the Pt₂CsAs₃ (100) surface (space group Amm2, orthorhombic) was studied in ML-r2SCAN, where its workfunction equals 2.11 eV.

Within ML-r2SCAN, the MnTi₆TeNO₃ (101) surface (space group P4/nmm, tetragonal) is found to have a workfunction of 3.45 eV.

the Tl₃Zr₂ (203̄) surface (space group C2/m, monoclinic) was studied in ML-r2SCAN, where its workfunction equals 3.98 eV.

Within ML-r2SCAN, the MoWGe₄ (001) surface (space group P4/mmm, tetragonal) is found to have a workfunction of 4.60 eV.

the InGd₃ (101̄1) surface (space group P6₃/mmc, hexagonal) was studied in ML-r2SCAN, where its workfunction equals 3.12 eV.

Within ML-r2SCAN, the (10-12) surface of Sc2Cd (space group P63/mmc) is found to have a workfunction of 3.51 eV.

the Lu₃C₂Bi (101̄2) surface (space group P6₃/mmc, hexagonal) was studied in ML-r2SCAN, where its workfunction equals 3.29 eV.

The (102) surface of InSb (space group P4/nmm) was studied in ML-r2SCAN+rVV10, where its workfunction equals 4.40 eV.

The (102) surface of Zr2TlCu (space group P4/mmm) was studied in ML-r2SCAN, where its workfunction equals 4.02 eV.

Within ML-r2SCAN, the Au₂La₅ (113̄) surface (space group C2/c, monoclinic) is found to have a workfunction of 2.93 eV.

Within ML-r2SCAN, the BiAg₂Ca₅ (112) surface (space group I4/mcm, tetragonal) is found to have a workfunction of 2.64 eV.

The (110) surface of AcSb2 (space group I41/amd) was studied in ML-r2SCAN+rVV10, where its workfunction equals 3.86 eV.